rhombohedral Sr3Ni2Ga4 (No. 166) by ML-r2SCAN => ΔHf (incl. SOC) -0.40 eV per atom
trigonal Sr3AgNp2O9 (No. 164) by ML-r²SCAN+SOC => Eg (r2SCAN+SOC) 0.41 eV